Values estimated by a neural network for materials that may not exist

According to ML-r2SCAN meta-GGA, a-Si₀.₆₉Sr₀.₁₇Al₀.₁₄O₁.₅₆N₀.₁₄ (remark: a learned potential made the glass) has an estimated band gap including tail states of 3.9 eV.
According to ML-r2SCAN meta-GGA, a-(SiO₂)₀.₇₂₆(Y₂O₃)₀.₂₄₂(Al₂O₃)₀.₀₃₂ (remark: a learned potential made the glass) has an estimated band gap including tail states of 4.7 eV.
At the ML-r2SCAN+D3 level, a-Si₉Se₉₁ (at.%) (remark: a learned potential made the glass) shows an estimated band gap excluding tail states of 1.7 eV.
At the ML-r2SCAN meta-GGA level, amorphous Ga77Al23 oxide (remark: a learned potential made the glass) shows an estimated band gap including tail states of 3.3 eV.